Surrogate-model predictions

When P6/mmm YB2(10-10) deposited on P-3m1 ZrTe2(0001) is calculated with surrogate r2SCAN+rVV10, the work of separation W_sep is 1.72 J/m2.
We ran surrogate r2SCAN+rVV10 on Fm-3m Pt(110) on P21/c Ba3As14(010) (remark: this method failed a lab check: work of separation) and found that its work of separation W_sep is 2.64 J/m2.